Estimates for ideal, clean interfaces

HfGeO4(001) covered by Ta(110)
functional: ML-estimated r²SCAN+rVV10
remark: this method failed a lab check: a work of adhesion's change between two substrates
ideal work of separation: 3.26 J/m^2

Im-3m Ta(110)/I-4 Zr3Te(110) junction
functional: ML-estimated r²SCAN+rVV10
ideal work of separation: 3.94 J/m^2

Fm-3m LaTe(100) on P63/mmc Ti3AlC2(0001)
functional: ML-estimated r²SCAN+rVV10
ideal work of separation: 1.92 J/m^2

P63/mmc Zr(0001) on Fm-3m VH2(111)
functional: ML-estimated r²SCAN+rVV10
ideal work of separation: 3.21 J/m^2

Cmcm TiSi2(010)/Pnnm RuAs2(001) junction
functional: ML-estimated r²SCAN+rVV10
remark: this method failed a lab check: work of separation
ideal work of separation: 3.01 J/m^2

I4/mmm TiAl3(101)/Immm Nb3B4(101) junction
functional: ML-estimated r²SCAN+rVV10
ideal work of separation: 4.27 J/m^2

P63/mmc C(0001)/R-3m CaUO4(01-12) junction
functional: ML-estimated r²SCAN+rVV10
remark: this method failed a lab check: work of separation
ideal work of separation: 0.25 J/m^2

CuZn(110) on GaN(11−20) (wurtzite structure)
functional: ML-estimated r²SCAN+rVV10
remark: this method failed its lab check
ideal work of separation: 1.64 J/m^2